In0.125Al0.375Ga0.5As/CdS0.6875Se0.25Te0.0625 on InAs(001) by ML-HSE06 + SOC (remark: this method failed a lab check) => valence band lineup (first layer measured from the second layer) 0.96 eV
Y6MnTe2 (No. 189) by ML-r²SCAN+rVV10 => formation energy -0.72 eV atom⁻¹
Ge50Si27Te23 glass (at.%) by ML-r²SCAN+rVV10 (remark: a learned potential made the glass) => density (d) 4.74 g/cc
Ga in Ag at 750 K by ML-r²SCAN => free energy change per solute atom on segregation from the bulk to grain boundaries -0.19 eV
V8O (No. 139) by ML-r²SCAN => mean linear CTE at 300 K 7.0 10⁻⁶/K
Ag2FrScBr6 (P21/c) by ML-r²SCAN+rVV10 => estimated VBM–CBM gap 2.74 eV
I4/mcm Hf2Ge(112) on Cmc21 Zn2PN3(100) by ML-r²SCAN+rVV10 (remark: this method failed a lab check) => ideal work of separation 2.63 J/m2
BeGeP2 (No. 122), temperature: 300 by ML-r²SCAN => lattice contribution to the thermal conductivity at 300 K (directional average, single isotope per element, r2SCAN + BTE) 80 W m⁻¹ K⁻¹
Bi2FeGaO6 (I-4) by ML-r²SCAN+U and HSE06 => ion-clamped dielectric constant 5.29
Rb5CuI4 (No. 139) by ML-r²SCAN+rVV10 => valence-band hole effective mass 2.75 m0
a-HfO2/Pt3Nb interface by ML-r²SCAN (remark: a learned potential made the glass; this method failed a lab check) => effective metal work function 4.59 eV
amorphous Re94Al6 oxynitride with 31% N by ML-r²SCAN (remark: a learned potential made the glass) => energy of formation (E_form) -1.72 eV atom⁻¹
SrNi5P2 (Immm), (010) surface by an ML model of the study of adsorption in HSE06+D4 (starting from r²SCAN's structures) => ΔE_ads of Cl (HSE06-D4) -2.32 eV
Tl2Dy4Cu4Se9 (No. 12) by ML-r²SCAN => conduction-band effective mass 0.64 m0
ZnIn3S4 (R-3m) by ML-r²SCAN+rVV10 => modulus of rigidity (G) 17.9 GPa
Na4ZnBi2 (C2221), (010) surface, from the bulk band edges by ML-r²SCAN+rVV10 => valence band maximum below the vacuum level 3.02 eV
a-SiO2/(Ba,Bi)Ox/a-HfO2 (Ba:Bi = 75:25 in the interlayer) by ML-r²SCAN (remark: a learned potential made the glass; this method failed a lab check; the HfO2 is largely crystalline) => threshold voltage shift ΔVth -1.297 V
Ti (P63/mmc), dilute Ga solute by ML-r²SCAN => enthalpy of solution from the pure element -1.15 eV
ZrGeTe4 (Cmc21), (110) surface by ML-r²SCAN+rVV10 => valence band maximum below the vacuum level 4.83 eV
Y2TiO5 (No. 20) by ML-r²SCAN => electronic dielectric permittivity εel (r2SCAN meta-GGA) 4.23
AlRh7 (Fm-3m), Rh migration by the vacancy mechanism, path: the easiest by ML-r²SCAN on a learned potential's paths => diffusion barrier 1.75 eV
Rb3AlO3NH2 (No. 42) by ML-HSE06 => estimated VBM–CBM gap 4.16 eV
Ca5GeTe6 (No. 12) by ML-r²SCAN+rVV10 => bulk modulus K 42.9 GPa
Y6Sn5Se (No. 12), (11-2) surface plane by ML-r²SCAN+rVV10 => surface energy per unit area 0.88 J/m2
Ge5Sb11Te84 glass (at.%) by ML-r²SCAN+rVV10 (remark: a learned potential made the glass) => density (d) 5.76 g/cc
MgIn2SnAs4 (I-42m), Al on Sn's site by ML-HSE06 (remark: further charges may be stable) => acceptor level (-/0) above Ev 0.02 eV
Sn3BiAs4 (No. 65) by ML-r²SCAN+rVV10 => bulk modulus K 73 GPa
Ba4GeSe5 (No. 79) by ML-r²SCAN+rVV10 (remark: without LO-TO splitting) => ω_max(Γ) 167 1/cm
ZrAuAl2 (P-1) by ML-r²SCAN => plasma energy ħω_p 3.53 eV
NiHfF6 (No. 148), (01-12) surface plane, from the bulk band edges by ML-r²SCAN+U => valence band maximum below the vacuum level 9.44 eV
(MgO)0.552(B2O3)0.227(HfO2)0.221 glass by ML-r²SCAN+rVV10 (remark: a learned potential made the glass) => Young's modulus 108 GPa
NbNiBe (No. 62), (210) surface plane by ML-r²SCAN => vacuum work function 4.57 eV